Cs3NaGe2F12 in Cc, at 300 K
functional: ML-DFT-r2SCAN
isochoric heat capacity: 2.04 MJ/(m³ K)

GaCo2Nb2Sb in I-42d, tetragonal, evaluated at temperature T = 300 K
functional: ML-DFT-r2SCAN
isochoric heat capacity: 2.32 MJ/(m³ K)

ScGaAg2Se4 in P-1, triclinic, evaluated at temperature T = 300 K
functional: ML-r2SCAN+rVV10
isochoric heat capacity: 1.65 MJ/(m³ K)

Sm3MnGaTe7 in P63, at 300 K
functional: ML-DFT-r2SCAN
isochoric heat capacity: 1.34 MJ/(m³ K)

Ni2CoO6 in C2/m, monoclinic, evaluated at temperature T = 300 K
functional: ML-r2SCAN+U+rVV10
isochoric heat capacity: 2.85 MJ/(m³ K)

Tb2O2CN2 in P-3m1, trigonal, evaluated at temperature T = 300 K
functional: ML-DFT-r2SCAN
isochoric heat capacity: 2.15 MJ/(m³ K)

Cu2CdSnTe4 in I-42m, at 300 K
functional: ML-r2SCAN+rVV10
isochoric heat capacity: 1.35 MJ/(m³ K)

CoBiSeO6 in C2/c, at 300 K
functional: ML-r2SCAN+U
isochoric heat capacity: 2.65 MJ/(m³ K)

Mg38PbO39 in I4/m, tetragonal, evaluated at temperature T = 300 K
functional: ML-DFT-r2SCAN
isochoric heat capacity: 3.25 MJ/(m³ K)

Sr3Al2O5Br2 in I4/mmm, at 300 K
functional: ML-r2SCAN+U+rVV10
isochoric heat capacity: 2.18 MJ/(m³ K)

BaGeAs2 in I-42d, tetragonal, evaluated at temperature T = 300 K
functional: ML-r2SCAN+rVV10
isochoric heat capacity: 1.43 MJ/(m³ K)

CaZnS2 in Cm, at 300 K
functional: ML-DFT-r2SCAN
isochoric heat capacity: 1.61 MJ/(m³ K)